{"compound": "Na6Ga4Rh2Se3O9", "space_group": "P21/c", "system": "temperature: 300", "method": "ML-r2SCAN meta-GGA", "isotopically pure average lattice thermal conductivity at room temperature (r2SCAN, BTE) [W/(m·K)]": 2.55}
{"compound": "Ba2BeCd6As12", "space_group": "P2/m", "system": "300 K", "method": "ML-r2SCAN meta-GGA", "lattice contribution to thermal conductivity in the isotopically pure limit [W/(m·K)]": 1.27}
{"compound": "Sc2Te2Se", "space_group": "P63/mmc", "system": "temperature: 300", "method": "ML-r2SCAN+rVV10", "isotopically pure average lattice thermal conductivity at room temperature (r2SCAN, BTE) [W/(m·K)]": 4.9}
{"compound": "MgFeSnF6", "space_group": "C2", "system": "at 300 K", "method": "ML-r2SCAN+U", "lattice contribution to thermal conductivity in the isotopically pure limit [W/(m·K)]": 1.40}
{"compound": "Cs4CdGa12Sb6P4", "space_group": "I-43m", "system": "temperature: 300", "method": "ML-r2SCAN meta-GGA", "isotopically pure average lattice thermal conductivity at room temperature (r2SCAN, BTE) [W/(m·K)]": 4.1}
{"compound": "SrCu(PO4)F", "space_group": "P212121", "system": "300 K", "method": "ML-r2SCAN meta-GGA", "lattice contribution to thermal conductivity in the isotopically pure limit [W/(m·K)]": 1.68}
{"compound": "Be4CdPo5", "space_group": "I-4", "system": "at 300 K", "method": "ML-r2SCAN meta-GGA", "lattice contribution to thermal conductivity in the isotopically pure limit [W/(m·K)]": 8.0}
{"compound": "Sc2S2Se", "space_group": "R-3m", "system": "300 K", "method": "ML-r2SCAN+rVV10", "lattice contribution to thermal conductivity in the isotopically pure limit [W/(m·K)]": 8.8}